Approximate values from a learned model for materials that may not exist.

With ML-r2SCAN meta-GGA, we obtain for amorphous Ga60Si40 oxide (remark: a learned potential made the glass) a total dielectric constant (electronic + ionic) of 8.

With ML-r2SCAN meta-GGA, we obtain for amorphous Ta₂O₅-SiO₂ (41.8 mol% Ta₂O₅, balance SiO₂) (remark: a learned potential made the glass) a total dielectric constant (electronic + ionic) of 10.

Calculations on amorphous Ge35Si22Ta32Se11 with ML-r2SCAN meta-GGA (remark: a learned potential made the glass) yield a total dielectric constant (electronic + ionic) of 19.

With ML-r2SCAN meta-GGA, we obtain for amorphous Al₀.₆₈Zn₀.₃₂O₁.₀₄N₀.₂ (remark: a learned potential made the glass) a total dielectric constant (electronic + ionic) of 10.